Surrogate-model predictions for possibly hypothetical materials (not first-principles results).

CrZn2Mg [P4/mmm]
functional: ML-r2SCAN meta-GGA
interband ε2 at 1.5 eV: 25.8

Y4Al2Ni8W [P21/m]
functional: ML-r2SCAN meta-GGA
interband ε2 at 1.5 eV: 27.3

YSn2Pt3 [P6/mmm]
functional: ML-r2SCAN meta-GGA
interband ε2 at 1.5 eV: 17.6

AgIn2As4 [P3m1]
functional: ML-r²SCAN+rVV10
interband ε2 at 1.5 eV: 8.9